Estimates for ideal, clean interfaces

Calculations on zirconium disilicide (001)/Bi2Al4O9(010) with surrogate r2SCAN+rVV10 (remark: this method failed a lab check: work of separation) yield a work of separation (WoS) of 1.1 J/m2.
Calculations on barium stannate (100)/lead tetrafluoride (001) with surrogate r2SCAN+rVV10 yield a work of separation (WoS) of 1 J/m2.
Calculations on calcium dialuminate (110)/RbLaO2(10-14) with surrogate r2SCAN+rVV10 yield a work of separation (WoS) of 1.7 J/m2.
Calculations on P-3m1 Ni2In3(01-11) on Pm-3m CuAu3(110) with surrogate r2SCAN+rVV10 yield a work of separation (WoS) of 2.3 J/m2.
Calculations on magnesium silicide (110)/La3TaO7(001) with surrogate r2SCAN+rVV10 yield a work of separation (WoS) of 1.1 J/m2.
Calculations on Pnma BaCu2S2(100) on F-43m BeSe(100) with surrogate r2SCAN+rVV10 yield a work of separation (WoS) of 1.4 J/m2.
With surrogate r2SCAN+rVV10, we obtain for titanium aluminide (110)/copper aluminum diselenide (110) (remark: this method failed a lab check: work of separation) a work of separation (WoS) of 1.5 J/m2.
With surrogate r2SCAN+rVV10, we obtain for cubic copper(I) iodide (100)/indium nitride (11-20) a work of separation (WoS) of 1 J/m2.
With surrogate r2SCAN+rVV10, we obtain for Im-3m Mo(110) on P2/c GdTaO4(010) (remark: this method failed a lab check: work of separation) a work of separation (WoS) of 1.6 J/m2.
Calculations on Fd-3m LiZn(111) on Pm-3n Nb3Ge(111) with surrogate r2SCAN+rVV10 yield a work of separation (WoS) of 2.8 J/m2.
With surrogate r2SCAN+rVV10, we obtain for rhodium silicide (111)/SrPd2(111) a work of separation (WoS) of 2.8 J/m2.
With surrogate r2SCAN+rVV10, we obtain for arsenic(0001)/SrCaGe(101) (remark: this method failed a lab check: work of separation) a work of separation (WoS) of 1 J/m2.
Calculations on Im-3m Cs(100) on Pm-3n Nb3Sn(100) with surrogate r2SCAN+rVV10 yield a work of separation (WoS) of 0.8 J/m2.
With surrogate r2SCAN+rVV10, we obtain for Fm-3m VN(100) on Pm-3m RbAu(110) (remark: this method failed a lab check: work of separation) a work of separation (WoS) of 0.7 J/m2.
With surrogate r2SCAN+rVV10, we obtain for TiGa3(001)/scandium monoselenide (100) a work of separation (WoS) of 2.2 J/m2.
With surrogate r2SCAN+rVV10, we obtain for ZrMo2(111)/RbDyS2(10-14) (remark: this method failed a lab check: work of separation) a work of separation (WoS) of 1.9 J/m2.